{"compound": "CsAlSbH", "space_group": "R3m", "method": "ML-HSE06", "predicted electronic band gap [eV]": 2.19}
{"compound": "Hg₁₀Si₃Te₁₆", "space_group": "No. 218", "method": "ML-HSE06", "predicted electronic band gap [eV]": 0.92}
{"compound": "pyrochlore Dy₂Hf₂O₇", "method": "ML-HSE06", "remark": "4f levels left out", "predicted electronic band gap [eV]": 4.77}
{"compound": "LiGaHf₂(BO₃)₄", "space_group": "No. 148", "method": "ML-HSE06", "predicted electronic band gap [eV]": 6.80}
{"compound": "LuSc3O6", "space_group": "R-3", "method": "ML-HSE06", "predicted electronic band gap [eV]": 6.11}
{"compound": "LiAlAs2", "space_group": "Pca21", "method": "ML-HSE06", "predicted electronic band gap [eV]": 1.36}
{"compound": "Ba5Sb3O", "space_group": "I4/mcm", "method": "ML-HSE06", "predicted electronic band gap [eV]": 0.54}
{"compound": "FrNaFe₂Br₈", "space_group": "No. 12", "method": "ML-HSE06", "predicted electronic band gap [eV]": 3.02}
{"compound": "Ta₂Cd₂In₂Se₅O₅", "space_group": "No. 2", "method": "ML-HSE06", "predicted electronic band gap [eV]": 1.71}
{"compound": "K₆Nb₂O₇", "space_group": "No. 15", "method": "ML-GW (G0W0@r2SCAN)", "predicted electronic band gap [eV]": 2.04}
{"compound": "LaGaTeO6", "space_group": "Pna21", "method": "ML-HSE06", "predicted electronic band gap [eV]": 4.43}
{"compound": "BaMgO₂", "space_group": "No. 152", "method": "ML-G0W0 with spin-orbit coupling", "predicted electronic band gap [eV]": 5.52}